Estimates from a network trained on simulations

ML-DFT-r2SCAN run on Y6Hf2AlCr2In6Ge5 (space group C2/m, monoclinic) finished: formation energy = -0.60 eV per atom
ML-r²SCAN+rVV10 run on La2ZnS4 (space group P21/m, monoclinic), Vac(S)^{0}, S-rich finished: formation energy = 2.79 eV
ML-r²SCAN+U run on MnZnHCSeO8 (space group P21/c, monoclinic) finished: electron effective mass = 6.9 electron masses
ML-HSE06 + SOC run on Si0.59375Ge0.40625/Si0.90625Ge0.09375 heterojunction on Si(001) (remark: this method failed a lab check) finished: electron barrier from the first layer into the second = -0.11 eV
ML-DFT-r2SCAN run on (001)-oriented V8GaC4 surface (space group C2/m, monoclinic) finished: surface energy = 2.51 J/m²
ML-DFT-r2SCAN run on Si-La-Sc-Ta-O glass (cation ratio Si:La:Sc:Ta = 40:39:14:7) (remark: a learned potential made the glass) finished: predicted gap with tail states = 4.39 eV
an ML model of a dielectric-dependent hybrid + SOC run on CaSnO3/SrTiO3 on KNbO3(001) (remark: this method failed a lab check) finished: electron barrier from the first layer into the second = -0.36 eV
ML-DFT-r2SCAN run on TmBO3 (space group C2/c), (010) surface (remark: 4f levels left out) finished: ionization energy = 6.56 eV
ML-r²SCAN+rVV10 with HSE06 band edges run on orthorhombic Bi2S3(100) deposited on tetragonal BaO2(001), fit 2 finished: valence offset (film less substrate) = -0.12 eV
ML-r²SCAN with HSE06 band edges run on AgZn2RhS4 (space group I-42m), Mg on Ag's site, in the growth that favours it most (remark: further charges may be stable) finished: formation energy with Fermi level in mid gap = 0.39 eV
ML-r²SCAN+D3 run on gallium-germanium-selenium-sulfur glass (7 at.% Ga, 20 at.% Ge, 64 at.% Se and 9 at.% S) (remark: a learned potential made the glass) finished: formation energy = -0.20 eV/atom
ML-DFT-r2SCAN run on Mg2PdTl (space group P4/mmm, tetragonal) finished: formation energy = -0.39 eV per atom
ML-r²SCAN+rVV10 with HSE06 band edges run on Nb(110)/MgF2(100) finished: electron barrier = 2.48 eV
ML-r²SCAN+rVV10 run on Ge5Si3N2 glass (2.346 g/cc) (remark: a learned potential made the glass) finished: Young's modulus = 117 GPa
ML-DFT-r2SCAN run on (Zr0.53Si0.33Hf0.14)O2 glass (remark: a learned potential made the glass) finished: static dielectric constant = 14.4
ML-r²SCAN+rVV10 run on InAuThTe3 (space group Cmcm, orthorhombic) finished: electron effective mass = 0.72 electron masses
ML-DFT-r2SCAN run on KPrF4 (space group Pnma, orthorhombic) finished: electron effective mass = 1.45 electron masses
ML-DD-RSH-CAM run on Sb2S3 (space group P-1, triclinic), Cu(Sb) (remark: further charges may be stable) finished: transition level above valence band (+1/0) = 0.43 eV
ML-DFT-r2SCAN run on Ir6Mg2Al (space group Immm) finished: plasma frequency = 3.12 eV
ML-r²SCAN+rVV10 run on Ti-Ta-Nb-O glass (cation ratio Ti:Ta:Nb = 62:28:10) (remark: a learned potential made the glass) finished: Young's modulus = 105 GPa
ML-G0W0 with spin-orbit coupling run on ScF3 (space group R-3c) finished: predicted band gap = 11.15 eV
ML-r²SCAN+rVV10 with HSE06 band edges run on orthorhombic TiSi(001)/monoclinic LaVO4(010) stack (remark: this method failed a lab check) finished: electron barrier = 0.67 eV
ML-DFT-r2SCAN run on KZnRhF6 (space group Imma, orthorhombic) finished: hole mass = 4.5 m_e
an ML model of a learned potential run on Si-Ta-Sc-O glass (cation ratio Si:Ta:Sc = 50:26:24) finished: density = 3.95 g/cm³
ML-r²SCAN+rVV10 with HSE06 band edges run on I4/mmm Ba2ZrO4(110) on Cm ScGa3N4(010) [wurtzite (11-20)] finished: valence offset (film less substrate) = -1.13 eV
ML-r²SCAN+rVV10 run on Cu10Ge4Se7S7 (space group Fmmm, orthorhombic) finished: plasma frequency = 1.66 eV
ML-r²SCAN+rVV10 run on H8C3N6O4F4 (space group I-4, tetragonal) finished: formation energy = -0.76 eV per atom
an ML model of a dielectric-dependent hybrid + SOC run on YScO3/CaZr0.5Ge0.5O3 heterojunction on K0.5Ag0.5TaO3(001) (remark: this method failed a lab check) finished: hole barrier from the first layer into the second = 0.56 eV
ML-r²SCAN with HSE06 band edges run on Sr2In2O5 (space group Ima2, orthorhombic), Sn(In) (remark: further charges may be stable) finished: transition level above valence band (+1/0) = 2.30 eV
ML-r²SCAN+rVV10 run on C6H4Br2N2NiS (space group Pmma, orthorhombic) finished: electron effective mass = 4.0 electron masses
ML-DFT-PBEsol run on Na2Ti2NiAuO (space group R3m, rhombohedral) finished: phonon-limited resistivity at 300 K = 50 μΩ cm
ML-DFT-r2SCAN run on Mo8C5 (space group R-3m, rhombohedral), Vac(Mo)^{0}, Mo-rich finished: formation energy = 1.76 eV